None of the values below was calculated or measured; each is a machine-learned estimate of what the named method would yield. Some random noise has been added.

[ML-predicted hybrid DFT (HSE06)] The binding energy (positive if they attract) (between neutral defects) for substitutional Sr next to W at an interstitial site in germanium is about 2.18 eV.
In the case of a cluster of four Al substituted next to a vacancy in diamond-cubic Ge (Fd-3m) with an interstitial N atom attached, the capture energy (drop in energy on adding one neutral interstitial to the neutral cluster) from ML-predicted hybrid DFT (HSE06) is about 6.51 eV.
In ML-predicted hybrid DFT (HSE06), the attachment energy (one extra neutral interstitial joining a neutral cluster, positive if bound) associated with the Cl_i defect trapped by a single Se3V defect in Ge (germanium) is 3.19 eV.
The ML-predicted hybrid DFT (HSE06) functional places the binding energy (positive if they attract) (between neutral defects) for a vacancy of Ge next to N on Ge's site in zinc-blende SiGe (F-43m, an ordered alloy) at about 2.1 eV.
